Machine-learning estimates, not calculations

{"formula": "P-43m Cu3TaSe4(110) on C2/c BiO2(100)", "xc": "ML-r²SCAN+rVV10", "work of separation [J m⁻²]": 0.82}
{"formula": "hexagonal Ni₃N(11-21) on a hexagonal Tc(0001) substrate", "xc": "ML-r²SCAN+rVV10", "work of separation [J m⁻²]": 4.64}